# Values estimated by a neural network for materials that may not exist (not simulated directly)

We ran ML-r²SCAN+rVV10 with HSE06 band edges on Fm3̄m TiN (100) on top of Fm3̄m RbH (110) (remark: this method failed a lab check) and found that its Schottky barrier to the conduction band is 0.51 eV. We ran ML-r²SCAN+rVV10 with HSE06 band edges on P3̄m1 PdTe₂ (0001) on top of P4/nmm LaSF (101), coincidence cell 3 (remark: this method failed a lab check) and found that its Schottky barrier to the conduction band is 0.54 eV. We ran ML-r²SCAN+rVV10 with HSE06 band edges on Pnma Co₂Si (001) on top of Pm3̄m Ca₃BiN (110) (remark: this method failed a lab check) and found that its Schottky barrier to the conduction band is 0.85 eV. When Im3̄m Mo (100) on top of F4̄3m GaP (100), coincidence cell 3 is calculated with ML-r²SCAN+rVV10 with HSE06 band edges (remark: this method failed a lab check), the Schottky barrier to the conduction band is 1.47 eV. When Fm3̄m TiN (100) on top of I4/mmm Ba₃In₂O₆ (001) is calculated with ML-r²SCAN+rVV10 with HSE06 band edges (remark: this method failed a lab check), the Schottky barrier to the conduction band is -0.49 eV. We ran ML-r²SCAN+rVV10 with HSE06 band edges on Pmmn Ag3Sn(100) on P3121 AlAsO4(01-12) (remark: this method failed a lab check) and found that its Schottky barrier to the conduction band is 1.94 eV. We ran ML-r²SCAN+rVV10 with HSE06 band edges on Fm3̄m Pt (110) on top of R3̄m ScAlCO (101̄1) (remark: this method failed a lab check) and found that its Schottky barrier to the conduction band is 0.95 eV. When I4/mmm TiGa3(001) on Fm-3m BaTe(100) is calculated with ML-r²SCAN+rVV10 with HSE06 band edges (remark: this method failed a lab check), the Schottky barrier to the conduction band is 0.46 eV. We ran ML-r²SCAN+rVV10 with HSE06 band edges on R3̄m PtCoO₂ (0001) on top of R3̄m Bi₂Te₃ (0001) (remark: this method failed a lab check) and found that its Schottky barrier to the conduction band is -0.66 eV. We ran ML-r²SCAN+rVV10 with HSE06 band edges on P6₃/mmc Ti (0001) on top of Pnma Sr₃GeO (010) (remark: this method failed a lab check) and found that its Schottky barrier to the conduction band is 0.69 eV. We ran ML-r²SCAN+rVV10 with HSE06 band edges on P6/mmm YSi₂ (101̄1) on top of P4₂/nmc ZrO₂ (100) (remark: this method failed a lab check) and found that its Schottky barrier to the conduction band is 1.25 eV. When I4₁md NbAs (001) on top of F4̄3m GaAs (110) is calculated with ML-r²SCAN+rVV10 with HSE06 band edges (remark: this method failed a lab check), the Schottky barrier to the conduction band is 0.87 eV. We ran ML-r²SCAN+rVV10 with HSE06 band edges on Pm3̄m SrHg (111) on top of R3̄m KNdS₂ (0001) (remark: this method failed a lab check; 4f levels left out) and found that its Schottky barrier to the conduction band is 0.44 eV. When Fm3̄m TaC (100) on top of I4̄2d MgGeP₂ (100) is calculated with ML-r²SCAN+rVV10 with HSE06 band edges (remark: this method failed a lab check), the Schottky barrier to the conduction band is 1.21 eV. When Pm3̄m ScRh (110) on top of Fddd Ag₂SeO₄ (001) is calculated with ML-r²SCAN+rVV10 with HSE06 band edges (remark: this method failed a lab check), the Schottky barrier to the conduction band is 0.01 eV. We ran ML-r²SCAN+rVV10 with HSE06 band edges on Pm3̄m ScPd₃ (100) on top of I4̄ ZnAl₂Se₄ (100) (remark: this method failed a lab check) and found that its Schottky barrier to the conduction band is 1.82 eV. We ran ML-r²SCAN+rVV10 with HSE06 band edges on Fd3̄m SrPd₂ (111) on top of P6₃/mmc WSe₂ (0001) (remark: this method failed a lab check) and found that its Schottky barrier to the conduction band is 0.35 eV. When Pa3̄ PdAs₂ (100) on top of Fm3̄m MgO (100) is calculated with ML-r²SCAN+rVV10 with HSE06 band edges (remark: this method failed a lab check), the Schottky barrier to the conduction band is 4.92 eV. We ran ML-r²SCAN+rVV10 with HSE06 band edges on Im-3m V(100) on P21/c LaVO4(001) (remark: this method failed a lab check) and found that its Schottky barrier to the conduction band is 0.75 eV. When P63/mmc Hf(10-11) on Cmcm DyCl3(010), fit 2 is calculated with ML-r²SCAN+rVV10 with HSE06 band edges (remark: this method failed a lab check; 4f levels left out), the Schottky barrier to the conduction band is 0.19 eV. We ran ML-r²SCAN+rVV10 with HSE06 band edges on P4₂/mnm TaO₂ (110) on top of Fm3̄m Mg₂Sn (111) (remark: this method failed a lab check) and found that its Schottky barrier to the conduction band is 0.28 eV. When C2/m Ni₃Sn₄ (100) on top of F4̄3m BN (110) is calculated with ML-r²SCAN+rVV10 with HSE06 band edges (remark: this method failed a lab check), the Schottky barrier to the conduction band is 2.71 eV. When P63/mmc Ti3Al(10-10) on Fm-3m HoN(100) is calculated with ML-r²SCAN+rVV10 with HSE06 band edges (remark: this method failed a lab check; 4f levels left out), the Schottky barrier to the conduction band is -0.24 eV. We ran ML-r²SCAN+rVV10 with HSE06 band edges on C2/m CuAl (112̄) on top of Aea2 Si₂CN₄ (100) (remark: this method failed a lab check) and found that its Schottky barrier to the conduction band is 2.97 eV.